Within ML-r²SCAN+D3, amorphous Sb13Ga13Se54S20 (remark: a learned potential made the glass) is found to have a formation energy of -0.21 eV/atom.

non-crystalline Ge51Si26Te23 was studied in ML-r²SCAN+D3 (remark: a learned potential made the glass), where its formation energy equals -0.01 eV/atom.

Within ML-r²SCAN+D3, non-crystalline Te13Si9Se70S8 (remark: a learned potential made the glass) is found to have a formation energy of -0.05 eV/atom.

non-crystalline 55Al2O3–45Y2O3 (mol%) was studied in ML-DFT-r2SCAN (remark: a learned potential made the glass), where its formation energy equals -3.41 eV/atom.

Within ML-DFT-r2SCAN, amorphous Al53Si47 oxynitride with 13% N (remark: a learned potential made the glass) is found to have a formation energy of -2.73 eV/atom.

Within ML-DFT-r2SCAN, amorphous Al61Si39 oxynitride with 32% N (remark: a learned potential made the glass) is found to have a formation energy of -2.37 eV/atom.

Within ML-DFT-r2SCAN, non-crystalline Ta0.68Mg0.25Sr0.07O1.139N0.587 (remark: a learned potential made the glass) is found to have a formation energy of -2.23 eV/atom.

Within ML-r²SCAN+D3, non-crystalline Ga8Si9Te83 (remark: a learned potential made the glass) is found to have a formation energy of 0.01 eV/atom.

non-crystalline 67.5SiO2–17.9Sc2O3–14.6Al2O3 (mol%) was studied in ML-DFT-r2SCAN (remark: a learned potential made the glass), where its formation energy equals -3.15 eV/atom.

Within ML-DFT-r2SCAN, glassy SiAlYTiOxNy (Si:Al:Y:Ti = 79:11:6:4, O:N = 95:5) (remark: a learned potential made the glass) is found to have a formation energy of -2.87 eV/atom.

amorphous Pt40Ta35Si25 oxide was studied in ML-DFT-r2SCAN (remark: a learned potential made the glass), where its formation energy equals -2.42 eV/atom.

Within ML-DFT-r2SCAN, non-crystalline La0.58Ga0.31Ta0.11O0.822N0.525 (remark: a learned potential made the glass) is found to have a formation energy of -2.30 eV/atom.

Within ML-r²SCAN+D3, amorphous As29Se71 (remark: a learned potential made the glass) is found to have a formation energy of 0.01 eV/atom.

non-crystalline As31Te45Se24 was studied in ML-r²SCAN+D3 (remark: a learned potential made the glass), where its formation energy equals 0.07 eV/atom.

Within ML-r²SCAN+D3, non-crystalline Ga19S44Se37 (remark: a learned potential made the glass) is found to have a formation energy of -0.20 eV/atom.

non-crystalline 85.1SiO2–10.5Y2O3–4.4SrO (mol%) was studied in ML-DFT-r2SCAN (remark: a learned potential made the glass), where its formation energy equals -3.10 eV/atom.